A fitted model's guesses:

Crystal; Symmetry; System; Method; Valence band maximum below the vacuum level [eV]
MgSe2; Pa-3, #205; (311) surface plane; ML-r2SCAN+rVV10; 5.6
manganese thiogallate; P-42m, #111; (001) surface plane; ML-r2SCAN+rVV10; 6.0
La3AsTe3; R3c, #161; (01-12) surface plane; ML-r2SCAN+rVV10; 4.7
lutetium orthovanadate; I41/a, #88; (001) surface plane; ML-r2SCAN+rVV10; 7.7
Y18FeMo5O36; P-3, #147; (0001) surface plane; ML-r2SCAN+U; 4.0
Sr11SnV24O72; Pm, #6; (100) surface plane; ML-r²SCAN; 6.4
Al6WO12; P-1, #2; (-111) surface plane; ML-r²SCAN; 7.3
CdNi3(NH2)2F6; Pmn21, #31; (100) surface plane; ML-r²SCAN; 5.4
HgGaSbTe; R3m, #160; (11-20) surface plane; ML-r²SCAN; 5.0
CI3; Pmmn; (010) surface; ML-r2SCAN+rVV10; 6.0
chalcopyrite silver indium telluride; -; (110) surface plane; ML-r2SCAN+rVV10; 5.4
NaSr3TaO6; R-3c, #167; (11-20) surface plane; ML-r²SCAN; 3.8